Calculated results with some random noise added

HfO2 (P21/c), S substituting O and migrating via a O vacancy in the 0 charge state, monoclinic
functional: approximate HSE06
energy barrier for diffusion (excluding formation) (within the (1 0 0) plane): 2.76 eV

rock-salt MgO, N_O bound to a nearest-neighbour O vacancy in the -1 charge state
functional: approximate r2SCAN
energy barrier for diffusion (excluding formation) (in all three dimensions): 6.11 eV

BAs (F-43m), interstitial N atom [+1], zinc-blende
functional: approximate HSE06
migration barrier (in all three dimensions): 1.63 eV

ordered crystalline IGZO (#10), vanadium hopping between interstitial positions, q=+4, unpaired electrons: 1
functional: approximate HSE
remark: In r2SCAN a form with the displaced host atom further from the guest, or the host further rearranged, lies up to 0.4 eV below the lowest compact form
[0 1 0] migration barrier: 0.9 eV

ZrSiO4, diffusing Cl interstitials carrying total charge -1, zircon-type
functional: approximate HSE06
remark: In r2SCAN a form with the displaced host atom further from the guest, or the host further rearranged, lies up to 0.5 eV below the lowest compact form
migration barrier (along [0 0 1]): 0.08 eV

Al2O3, interstitial Mg with charge +2, corundum
functional: approximate r2SCAN
migration energy (in all three dimensions): 2.63 eV

InP, As_P + V_P complex with charge -1, zinc-blende
functional: approximate r2SCAN
kinetic barrier to long-range diffusion (in all three dimensions): 2.57 eV

AlN (P63mc), Co migration by the interstitial mechanism, wurtzite, charge +1, unpaired electrons: 2
functional: approximate HSE06
migration enthalpy (within the (0 0 1) plane): 1.37 eV